Machine-learning estimates, not calculations

We ran ML-r²SCAN+rVV10 on Fm-3m TbAs(100) on Pm-3m Ni3Si(110) and found that its separation work is 2.7 J m-2.